Machine-learning estimates, not calculations

ML-HSE06 predicts that the copper–yttrium complex (Cuᵢ–Y_Si) in Si (silicon) has a binding energy of the complex for (Y_Si-Cuᵢ)⁺ from Y_Si⁰ + Cuᵢ⁺ (positive if bound) of 0.64 eV.
estimated HSE06 predicts that the vacancy–selenium complex (V_In–Se_O) in bixbyite indium(III) oxide has a binding energy of the complex for (Se_O-V_In)³⁺ from Se_O²⁺ + V_In⁺ (positive if bound) of 5.55 eV.
ML-predicted HSE06 gives Fe on Al's site next to Sb on Al's site in alpha-Al2O3 (space group R-3c) a binding energy of the complex for (Fe_Al-Sb_Al)⁺ from Fe_Al⁻ + Sb_Al²⁺ (positive if bound) of 1.27 eV.
ML-HSE06 gives the silicon–phosphorus complex (Si_N–P_N) in β-silicon nitride (space group P6₃/m, No. 176) a binding energy of the complex for neutral pair from neutral constituents (positive if bound) of 0.81 eV.
surrogate HSE06 gives Mg on In's site next to N on O's site in InGaZnO4 (space group P2/m) (an ordered alloy) a binding energy of the complex for Fermi energy at mid-gap (positive if bound) of 0.16 eV.
estimated HSE06 gives the potassium–lithium complex (Kᵢ–Li_Si) in α-quartz silicon dioxide a binding energy of the complex for (Li_Si-Kᵢ)²⁻ from Li_Si³⁻ + Kᵢ⁺ (positive if bound) of 3.51 eV.
estimated HSE06 gives Hf on Si's site next to Ni on Si's site in HfSiO4 (space group I41/amd) a binding energy of the complex for (Hf_Si-Ni_Si)⁺ from Hf_Si⁰ + Ni_Si⁺ (positive if bound) of 0.39 eV.
ML-predicted HSE06 predicts that the indium–arsenic complex (In_Ga–As_O) in β-gallium(III) oxide has a binding energy of the complex for neutral pair from neutral constituents (positive if bound) of -0.05 eV.
estimated HSE06 gives the zinc–copper complex (Zn_Ga–Cu_Ga) in GaSb (gallium antimonide) a binding energy of the complex for (Cu_Ga-Zn_Ga)³⁻ from Cu_Ga²⁻ + Zn_Ga⁻ (positive if bound) of -0.48 eV.
estimated HSE06 gives the vacancy–magnesium complex (V_Zr–Mg_Zr) in ordered Hf₀.₅Zr₀.₅O₂ (space group Pc, No. 7) (ordered alloy phase) a binding energy of the complex for (Mg_Zr-V_Zr)⁶⁻ from Mg_Zr²⁻ + V_Zr⁴⁻ (positive if bound) of -0.88 eV.
ML-predicted HSE06 predicts that the strontium–phosphorus complex (Sr_Zr–P_O) in monoclinic zirconium dioxide has a binding energy of the complex for neutral pair from neutral constituents (positive if bound) of 4.08 eV.
ML-HSE06 predicts that the sodium–iron complex (Naᵢ–Fe_Ga) in GaAs (gallium(III) arsenide) has a binding energy of the complex for (Fe_Ga-Naᵢ)⁰ from Fe_Ga⁻ + Naᵢ⁺ (positive if bound) of 0.49 eV.
ML-estimated HSE06 predicts that S on N's site next to Ti on B's site in BN (space group F-43m) has a binding energy of the complex for (S_N-Ti_B)⁺ from S_N⁺ + Ti_B⁰ (positive if bound) of 0.12 eV.
estimated HSE06 predicts that the rhenium–lutetium complex (Re_Hf–Lu_Hf) in monoclinic hafnia has a binding energy of the complex for neutral pair from neutral constituents (positive if bound) of 3.54 eV.
ML-predicted HSE06 gives the iron–carbon complex (Feᵢ–Cᵢ) in ceria (cerium dioxide) a binding energy of the complex for (Cᵢ-Feᵢ)⁷⁺ from Cᵢ⁴⁺ + Feᵢ³⁺ (positive if bound) of -1.38 eV.
ML-HSE06 predicts that the sodium–carbon complex (Na_Ti–C_O) in tetragonal STO (space group I4/mcm, No. 140) has a binding energy of the complex for (C_O-Na_Ti)⁴⁻ from C_O⁻ + Na_Ti³⁻ (positive if bound) of -0.35 eV.